{"compound": "Ba4Sr8Ti3Pt12O33", "space_group": "P21/c", "method": "ML-DFT-HSE06", "predicted band gap [eV]": 0.5}
{"compound": "Na₂Zr₂CoSi₂O₁₀", "space_group": "No. 5", "system": "(201̄)-oriented surface", "method": "ML-r2SCAN+U", "surface energy [J/m²]": 1.0}
{"compound": "KNaTlSb", "space_group": "No. 160", "method": "ML-r2SCAN+rVV10", "electron effective mass [electron masses]": 0.3}
{"compound": "Sc₅Ti₄NbGeBi₄H₂", "space_group": "No. 139", "method": "ML-DFT-r2SCAN", "bulk modulus [GPa]": 86}
{"compound": "BiPO₄", "space_group": "No. 31", "system": "(010)-oriented surface", "method": "ML-DFT-r2SCAN", "ionization energy [eV]": 7.6}
{"compound": "Si in hcp Co at 900 K", "method": "ML-DFT-r2SCAN", "free energy of segregation to grain boundaries [eV]": -0.2}
{"compound": "Ag (111) in contact with Mo-terminated SrMoO₃ (001) (cubic perovskite type)", "method": "ML-r2SCAN+rVV10", "remark": "this method failed a lab check", "work of separation [J/m²]": 1.3}
{"compound": "ZrSnTe₄", "space_group": "No. 36", "system": "(110)-oriented surface", "method": "ML-r2SCAN+rVV10", "ionization energy [eV]": 4.8}
{"compound": "Sr6AuN", "space_group": "C2/m", "method": "ML-DFT-r2SCAN", "phonon-limited resistivity at 300 K [μΩ cm]": 38}
{"compound": "Sc₆Ru₇Ga₁₆", "space_group": "No. 225", "method": "ML-DFT-r2SCAN", "mean linear thermal expansion at 300 K [ppm/K]": 11}
{"compound": "YB₁₂ contact on Ge (001)", "method": "ML-DFT-r2SCAN", "interface energy [J/m²]": 1.6}
{"compound": "interface of ZnS₁₋ₓTeₓ (x = 0.5) with AlAs₁₋ₓSbₓ (x = 0.375), (001) orientation, at the in-plane lattice constant of GaAs", "method": "ML-HSE06+SOC", "remark": "this method failed a lab check", "electron barrier from the first layer into the second [eV]": -0.3}